TiC–Si(100) interface by ML-r²SCAN with HSE06 band edges (remark: this method failed a lab check) -> Schottky barrier to the conduction band 0.3 eV
OsB₂–O-terminated diamond(100) interface by ML-r²SCAN with HSE06 band edges (remark: this method failed a lab check) -> Schottky barrier to the conduction band 3.2 eV
ScRu–InAlAs₂(001) interface by ML-r²SCAN with HSE06 band edges (remark: this method failed a lab check) -> Schottky barrier to the conduction band 0.4 eV
ZrPd3 on CdSe(0001) by ML-r²SCAN with HSE06 band edges (remark: this method failed a lab check) -> Schottky barrier to the conduction band -0.3 eV
ZrRuSi–Ge(111) interface by ML-r²SCAN with HSE06 band edges (remark: this method failed a lab check) -> Schottky barrier to the conduction band 0.5 eV
FeB₄–H-terminated diamond(100) interface by ML-r²SCAN with HSE06 band edges (remark: this method failed a lab check) -> Schottky barrier to the conduction band 4.9 eV
ScAg on AlN(000-1) by ML-r²SCAN with HSE06 band edges (remark: this method failed a lab check) -> Schottky barrier to the conduction band 1.6 eV
Ti2N on Si(001), with segregated As by ML-r²SCAN with HSE06 band edges (remark: this method failed a lab check) -> Schottky barrier to the conduction band 0.4 eV
LaPd5 on ZnO(000-1) by ML-r²SCAN with HSE06 band edges (remark: this method failed a lab check) -> Schottky barrier to the conduction band 0.2 eV
Gd–InP(110) interface by ML-r²SCAN with HSE06 band edges (remark: this method failed a lab check; 4f levels left out) -> Schottky barrier to the conduction band 0.2 eV
ZrRu₂–CdSe(0001) interface by ML-r²SCAN with HSE06 band edges (remark: this method failed a lab check) -> Schottky barrier to the conduction band -0.5 eV
Ru₂B₃–AlN(10-10) interface by ML-r²SCAN with HSE06 band edges (remark: this method failed a lab check) -> Schottky barrier to the conduction band 2.5 eV